# Properties predicted by machine learning

Formula	Functional	Remark	Valence offset (film less substrate) [eV]
NaNO₃(101̄1)/LaOF(100) interface	ML-r²SCAN+rVV10 with HSE06 band edges	-	-1.36
FeAs₂(010)/InPO₄(011) interface	ML-r²SCAN+rVV10 with HSE06 band edges	-	2.19
LiI(100)/CaS(100) interface	ML-r²SCAN+rVV10 with HSE06 band edges	-	-0.10
Y₂GeO₅(101̄)/HfGeO₄(112) interface	ML-r²SCAN+rVV10 with HSE06 band edges	-	0.02
NaLuS₂(101̄1)/Bi₂Se₃O₁₀(110) interface	ML-r²SCAN+rVV10 with HSE06 band edges	-	2.15
Cmcm CaPtO3(011) on Amm2 HgTiO3(100)	ML-r²SCAN+rVV10 with HSE06 band edges	-	0.56
BaTe(100)/CdAs₂(110) interface	ML-r²SCAN+rVV10 with HSE06 band edges	-	-0.51
Pnma SrSnO3(001) on P-3m1 SrMg2As2(0001)	ML-r²SCAN+rVV10 with HSE06 band edges	-	-3.03
SrF₂(111)/NbO₂(100) interface	ML-r²SCAN+rVV10 with HSE06 band edges	-	-5.41
CaNb₂O₆(110)/SrSnO₃(001) interface	ML-r²SCAN+rVV10 with HSE06 band edges	-	-0.32
hexagonal CuAlO₂(112̄0)/trigonal GeO₂(101̄0) interface	ML-r²SCAN+rVV10 with HSE06 band edges	-	2.75
Ibam Ba2ZnBi2(010) on F-43m ZnS(110)	ML-r²SCAN+rVV10 with HSE06 band edges	-	2.57
ScAlO₃(110)/Si(100) interface, coincidence cell 2	ML-r²SCAN+rVV10 with HSE06 band edges	-	-3.99
Nd₂O₂Te(103)/InGaO₃(112̄0) interface	ML-r²SCAN+rVV10 with HSE06 band edges	4f levels left out	2.65
PtAs₂(100)/tetragonal ZrO₂(001) interface	ML-r²SCAN+rVV10 with HSE06 band edges	-	3.73
YPO₄(110)/ScAlN₂(110) [wurtzite (10-10)] interface, coincidence cell 2	ML-r²SCAN+rVV10 with HSE06 band edges	-	-3.03